Values estimated by a neural network for materials that may not exist (not calculations).

Q: What does ML-r²SCAN+U give for a neutral vacancy on the oxygen sublattice (v_O) in NaCa₅Cr₄Sn₅O₂₀(VO₄) in No. 120?
A: The change of the net moment by a vacancy is -0.002 μB.

Task: estimate the ML-r2SCAN meta-GGA result for YRhAg₂ in No. 139.
Answer: mean sound speed 2.36 km/s

Task: estimate the ML-r²SCAN+rVV10 with HSE06 band edges result for Li on Cd's site in CdS in P63mc (in the growth that favours it most) (remark: further charges may be stable).
Answer: formation energy with Fermi level at valence band top (charge +1) 1.13 eV

Q: What does ML-r2SCAN meta-GGA give for As₂S₅ in No. 5?
A: The estimated least direct gap is 2.11 eV.